gallium(III) phosphide (GaP) (No. 186), silicon at the phosphorus position, Δμ at the growth limit of lowest defect ΔHf
functional: ML-r²SCAN with HSE06 band edges
remark: further charges may be stable
formation energy for EF in the middle of the band gap: 0.33 eV

cobalt-iron-niobium metallic glass (52 at.% Co, 29 at.% Fe and 19 at.% Nb)
functional: ML-r2SCAN meta-GGA
remark: a learned potential made the glass
mass density ρm: 8.55 g/cm^3

ordered Ga0.5In0.5Sb0.8As0.2 (No. 3)
functional: ML-r²SCANh
static εr: 15.8

Pnma SrZrO3(010) on I41/amd Mg2NF(001)
functional: ML-r²SCAN+rVV10
remark: this method failed a lab check
interfacial work of separation: 2.60 J/m²

ReAg on amorphous ZrO2
functional: ML-r2SCAN meta-GGA
remark: a learned potential made the glass; this method failed a lab check
WF_eff: 4.03 eV

Zr0.6Nb0.4Te1.6N0.4/GaN interface
functional: ML-r²SCAN with hybrid band edges
remark: a learned potential made the glass; this method failed a lab check
electron barrier height: 0.71 eV

Fr2AgPdF6 (No. 139)
functional: ML-r²SCAN+U
average electron effective mass: 1.38 m0

a-Bi-Zr-Te-O (cation ratio Bi:Zr:Te = 49:41:10)
functional: ML-r²SCAN+rVV10
remark: a learned potential made the glass
formation energy per atom (E_form): -2.32 eV atom⁻¹

CH (P63/mmc)
functional: ML-r²SCAN+rVV10
ΔEf: -0.04 eV atom⁻¹

TiN (001)/Nb2O5 (111) stack
functional: ML-r²SCAN+rVV10 with HSE06 band edges
n-SBH: 0.40 eV

La4PdIn12 (No. 217)
functional: ML-r2SCAN meta-GGA
remark: without LO-TO splitting
maximum zone-center phonon frequency (no LO-TO splitting): 158 cm-1

LiYMgMoO6 (No. 4)
functional: ML-HSE06 hybrid DFT
optical dielectric constant: 4.09

Ti2Ta2Sn3 (C2/m), Sn migration by the vacancy mechanism, path: the easiest
functional: ML-r²SCAN on a learned potential's paths
Em: 0.99 eV

CuAl2 (110) (I4/mcm)/FeSi (100) (P213)
functional: ML-r²SCAN+rVV10 with HSE06 band edges
remark: this method failed a lab check
n-SBH: 0.75 eV

LaAlO3 (110) (Pm-3m)/CuBS2 (103) (I-42d) stack
functional: ML-r²SCAN+rVV10 with HSE06 band edges
valence-band edge of LaAlO3 above that of CuBS2: -2.32 eV

LiScAs2O7 (P21)
functional: ML-r2SCAN meta-GGA
optical dielectric constant: 3.04

Sr2CoNbO6 (No. 11)
functional: ML-r²SCAN+U
hole effective mass mp*: 1.75 m0

SiGe (100)–HfGe2 interface
functional: ML-r²SCAN with HSE06 band edges
remark: this method failed a lab check
n-SBH: 0.62 eV

Ta2V2Mo21Ru (P6322)
functional: ML-r2SCAN meta-GGA
plasma energy ħω_p: 5.20 eV

CrScO2 (No. 166), neutral vacancy on the oxygen sublattice, O-rich conditions
functional: ML-r2SCAN meta-GGA
formation energy E_f: 5.77 eV

Hf2Rh5PtB2 (No. 127), neutral vacancy on the boron sublattice, B-rich conditions
functional: ML-r2SCAN meta-GGA
formation energy E_f: 1.17 eV

CaO (100) (Fm-3m)/Rb2PtS2 (011) (Immm) stack
functional: ML-r²SCAN+rVV10 with HSE06 band edges
valence-band edge of CaO above that of Rb2PtS2: -1.32 eV

Tl2Ga2Mo8PtO30 (No. 15)
functional: ML-r²SCAN+rVV10
static εr: 10.9

AgCd3Te4 (I-42m)
functional: ML-r²SCAN+rVV10
B0: 44.5 GPa

Hf2SO7 (No. 2)
functional: ML-r²SCAN+rVV10
ΔEf: -2.81 eV atom⁻¹

a-Zr-Hf-La-O (cation ratio Zr:Hf:La = 64:30:6)
functional: ML-r²SCAN with HSE06's shift
remark: a learned potential made the glass; this method failed a lab check
estimated band gap energy by the Tauc method: 5.17 eV

a-Zr-La-Ti-O (cation ratio Zr:La:Ti = 36:33:31)
functional: ML-r²SCAN with HSE06's shift
remark: a learned potential made the glass; this method failed a lab check
estimated band gap energy by the Tauc method: 4.56 eV

Y7Cu10H2O15F7 (No. 2)
functional: ML-r²SCANh
optical dielectric constant: 3.95

amorphous germanium-silicon-tellurium (20 at.% Ge, 13 at.% Si and 67 at.% Te)
functional: ML-r²SCAN+D3
remark: a learned potential made the glass
formation energy per atom (ΔEf): 0.05 eV atom⁻¹

CuSbS2 (100) (Pnma)/HfO2 (100) (P42/nmc) stack
functional: ML-r²SCAN+rVV10 with HSE06 band edges
valence-band edge of CuSbS2 above that of HfO2: 2.88 eV

Pd (100)/1L-WSSe (Se side down) contact
functional: ML-r²SCAN+rVV10
work of adhesion W_adh for rigid separation: 1.32 J/m²

a-Hf33.1La5O38.4N23.5
functional: ML-r²SCAN+rVV10
remark: a learned potential made the glass
mass density ρm: 9.40 g/cm^3